Within ML-DFT-r2SCAN, amorphous Fe73B23Ta4 (remark: a learned potential made the glass) is found to have a mean coordination of 12.2. Ir(111) in contact with V2C(111) was studied in ML-r2SCAN+rVV10, where its spacing equals 1.59 Å. Within ML-DFT-r2SCAN, La2AlFeN4 in Pmn21 is found to have an elastic constant (C12) of 95 GPa. Within ML-r2SCAN+rVV10, C4H14MnBi8O6 in P-1, No. 2 is found to have a net moment of 0.001 μB per atom.